Surrogate-model predictions

| Formula | Method | Remark | Work of separation [J/m²] |
|---|---|---|---|
| BaO2(001) [I4/mmm]/HfO2(100) [P42/nmc] interface | ML-estimated r²SCAN+rVV10 | - | 0.77 |
| Ir(111) bonded to Si-ended Mo3Si(110) (A15 type) | ML-estimated r²SCAN+rVV10 | this method has passed no lab check, and failed one on pairs that react | 4.87 |
| Fm-3m RbCl(100) on Fm-3m YN(100) | ML-estimated r²SCAN+rVV10 | - | 0.28 |
| Co(100) [Fm-3m]/MnF2(101) [P42/mnm] interface | ML-estimated r²SCAN+rVV10 | this method failed a lab check: work of separation | 0.94 |
| ErAs(100) [Fm-3m]/Cu2CdSnS4(001) [I-42m] interface | ML-estimated r²SCAN+rVV10 | this method failed a lab check: work of separation | 1 |
| P-3m1 Ta2C(10-10) on P4/nmm BiOI(001) | ML-estimated r²SCAN+rVV10 | this method failed a lab check: work of separation | 1.2 |
| Ta2Ni(110) [I4/mcm]/ZrS(001) [P4/nmm] interface | ML-estimated r²SCAN+rVV10 | - | 2.82 |
| KLaO2(0001) [R-3m]/LaSeF(10-12) [P63/mmc] interface | ML-estimated r²SCAN+rVV10 | - | 0.4 |
| Gd2BiO2(001) [I4/mmm]/MoS2(0001) [R3m] interface | ML-estimated r²SCAN+rVV10 | this method failed a lab check: work of separation | 2.22 |
| Si(110) [Fd-3m]/KSmS2(10-11) [R-3m] interface | ML-estimated r²SCAN+rVV10 | - | 0.85 |
| P63mc ZnO(10-10) on Pmn21 Cu3PSe4(110) | ML-estimated r²SCAN+rVV10 | - | 0.67 |
| Immm V3B4(001) on Fm-3m VN(100) | ML-estimated r²SCAN+rVV10 | - | 5.99 |
| AlO2H(100) [Pnma]/BaMg2Bi2(0001) [P-3m1] interface | ML-estimated r²SCAN+rVV10 | - | 0.77 |
| I41/amd Mo2N(001) on P63/mmc TiSe(10-10) | ML-estimated r²SCAN+rVV10 | - | 2 |
| LaPd3(110) [Pm-3m]/NdB6(111) [Pm-3m] interface | ML-estimated r²SCAN+rVV10 | - | 2.44 |
| TiRe(111) [Pm-3m]/MoB(001) [I41/amd] interface | ML-estimated r²SCAN+rVV10 | - | 5 |